Estimates, from a fitted model

For each compound: ML-estimated band gap [eV]; ML-estimated average volume per atom [Å³]; ML-estimated energy of formation [eV per atom]
ErIn3O6: 3.30 13.28 -2.4
Sr3PN: 1.31 25.3 -1.0
MnSe0.97O0.03: 3.03 24.0 -0.8
AgIn2PS10: 2.52 24.4 -0.36
Rb0.99K0.01GdS2 (space group R-3m): 3.83 27.8 -2.1
HfBrO: 1.59 19.61 -2.6
CoKSiS4: 2.12 23.3 -1.0
K2S0.8Se0.2 (space group Fm-3m): 2.07 34.5 -1.3
In2S8SiTb2: 2.64 22.1 -1.4
MgZr2(PO5)2: 5.79 12.08 -3.2
Cu2GeO2.44Se0.56: 1.81 13.80 -1.0
thallium tin telluride (Tl2SnTe3): 0.34 33.1 -0.29
gadolinium cobalt molybdenum oxide (Gd2CoMoO6) (space group P21/c): 0.85 12.00 -2.8
Al2CuAsS2 (space group I-4m2): 2.26 19.71 -0.9
Bi2GeS4: 0.96 24.2 -0.36
neodymium iron gallium oxide (Nd2FeGaO6): 2.32 11.74 -2.9
calcium tungsten oxide (Ca2WO5): 3.91 12.93 -2.9
barium thulium gallium sulfide (Ba3Tm4Ga12S27): 3.11 22.7 -1.5
K0.97Na0.03BH4 (space group P42/nmc): 7.38 12.01 -0.39
Mg0.7Mn0.3SiN2: 4.33 11.06 -1.3
erbium manganese oxide (Er0.3Mn1.7O3): 1.18 10.30 -2.3
Ti0.6Hf0.4O2: 3.45 11.10 -3.5
Ag2S4GeZn (space group Pc): 2.55 21.4 -0.50
AgRb2AsSe4: 1.62 31.5 -0.65